These calculated values have been blurred a little, so none is exact.

The approximate hybrid DFT (HSE06) functional places the E(2+/+) - E_VBM for a rhenium–chlorine defect pair (Re_{Mo}–Cl_{S}) in molybdenite (MoS₂) (P6₃/mmc) at 0.0 eV.
With the approximate DFT (r2SCAN) functional, the 3D migration energy Em (upper bound) for copper hopping between interstitial positions in lanthanum oxide La₂O₃ (P3̄m1, hexagonal, charge state +2, unpaired electrons: 1) (remark: The lowest form's or the saddle's largest moves, in the smaller cell and then in HSE06, add up to over 0.8 Å, so HSE06's value is less sure) works out to 1.9 eV.
Within the approximate hybrid DFT (HSE06) approximation, the binding energy for neutral defects (positive if bound) for Nb on Mo's site next to a vacancy of S in 2H-MoS2 (P63/mmc) takes the value about -0.5 eV.
We consider a cadmium–carbon defect pair (Cd_{Ga}–C_{N}) in hexagonal GaN, for which the approximate hybrid DFT (HSE06) metastable E_CBM - E(0/-) is about 2.1 eV.
